Machine-learning estimates, not calculations

{"compound": "tetragonal YB4 (100)/AlB2-type YSi2 (11-20) stack", "method": "ML-predicted r2SCAN+rVV10", "work of separation [J/m²]": 2.91}
{"compound": "C15 MgCu2 (100)/tetragonal Sr4As2O (001) stack", "method": "ML-predicted r2SCAN+rVV10", "remark": "this method failed a lab check: work of separation", "work of separation [J/m²]": 1.85}
{"compound": "P63/mmc Hf(10-11) on P63/mmc K3Sb(10-10)", "method": "ML-predicted r2SCAN+rVV10", "remark": "this method failed a lab check: work of separation", "work of separation [J/m²]": 0.92}
{"compound": "B2 YAg (100)/cubic GeTe (100) stack", "method": "ML-predicted r2SCAN+rVV10", "remark": "this method failed a lab check: work of separation", "work of separation [J/m²]": 2.68}
{"compound": "cubic YB12 (110)/cubic GaP (110) stack", "method": "ML-predicted r2SCAN+rVV10", "remark": "this method failed a lab check: work of separation", "work of separation [J/m²]": 2.25}
{"compound": "tetragonal BaHfN2 (001)/cubic CdSe (110) stack", "method": "ML-predicted r2SCAN+rVV10", "work of separation [J/m²]": 0.79}
{"compound": "hexagonal VP (10-10)/orthorhombic CaSc2O4 (001) stack", "method": "ML-predicted r2SCAN+rVV10", "remark": "this method failed a lab check: work of separation", "work of separation [J/m²]": 1.05}
{"compound": "cubic BeS (100)/rhombohedral IrF3 (10-14) stack", "method": "ML-predicted r2SCAN+rVV10", "work of separation [J/m²]": 2.93}
{"compound": "α-W (100)/cubic SrZrO3 (100) stack", "method": "ML-predicted r2SCAN+rVV10", "remark": "this method failed a lab check: work of separation", "work of separation [J/m²]": 2.26}
{"compound": "cubic ZrC (100)/orthorhombic RuB2 (110) stack", "method": "ML-predicted r2SCAN+rVV10", "work of separation [J/m²]": 3.26}
{"compound": "Fm-3m LiI(110) on I4/mmm Na2HgO2(110)", "method": "ML-predicted r2SCAN+rVV10", "work of separation [J/m²]": 0.42}
{"compound": "orthorhombic PbBr2 (100)/cubic BP (110) stack", "method": "ML-predicted r2SCAN+rVV10", "work of separation [J/m²]": 0.44}
{"compound": "cubic ScB12 (100)/rhombohedral BaTiF6 (10-10) stack", "method": "ML-predicted r2SCAN+rVV10", "remark": "this method failed a lab check: work of separation", "work of separation [J/m²]": 0.72}
{"compound": "AgMg (110)/SnO (001)", "method": "ML-predicted r2SCAN+rVV10", "remark": "this method failed a lab check: a work of adhesion's change between two substrates", "work of separation [J/m²]": 0.49}
{"compound": "hexagonal Ti2GaC (10-10)/cubic PbTe (100) stack", "method": "ML-predicted r2SCAN+rVV10", "remark": "this method failed a lab check: work of separation", "work of separation [J/m²]": 1.28}
{"compound": "bcc Nb (110)/rhombohedral Ba3As2O8 (01-12) stack", "method": "ML-predicted r2SCAN+rVV10", "remark": "this method failed a lab check: work of separation", "work of separation [J/m²]": 1.09}
{"compound": "α-Pt2Si (100)/cubic MgAl2O4 (110) stack", "method": "ML-predicted r2SCAN+rVV10", "remark": "this method failed a lab check: work of separation", "work of separation [J/m²]": 1.24}
{"compound": "cubic ZrRh3 (100)/antifluorite K2Te (110) stack", "method": "ML-predicted r2SCAN+rVV10", "remark": "this method failed a lab check: work of separation", "work of separation [J/m²]": 1.29}
{"compound": "monoclinic Ni3Sn4 (001)/cubic Ag3PO4 (100) stack", "method": "ML-predicted r2SCAN+rVV10", "remark": "this method failed a lab check: work of separation", "work of separation [J/m²]": 1.61}
{"compound": "orthorhombic NbB (010)/rhombohedral CuAlO2 (01-12) stack", "method": "ML-predicted r2SCAN+rVV10", "remark": "this method failed a lab check: work of separation", "work of separation [J/m²]": 1.87}
{"compound": "tetragonal FePt (001)/orthorhombic SiSe2 (100) stack", "method": "ML-predicted r2SCAN+rVV10", "remark": "this method failed a lab check: work of separation", "work of separation [J/m²]": 2.07}
{"compound": "Bi (0001)/β-silicon nitride-structured Si3N4 (10−10)", "method": "ML-predicted r2SCAN+rVV10", "remark": "this method failed its lab check", "work of separation [J/m²]": 0.65}
{"compound": "cubic TiRu (100)/rhombohedral KPrS2 (10-14) stack", "method": "ML-predicted r2SCAN+rVV10", "remark": "this method failed a lab check: work of separation", "work of separation [J/m²]": 1.76}
{"compound": "Pt (001)/CaF2 (110)", "method": "ML-predicted r2SCAN+rVV10", "remark": "this method failed a lab check: a work of adhesion's change between two substrates", "work of separation [J/m²]": 0.59}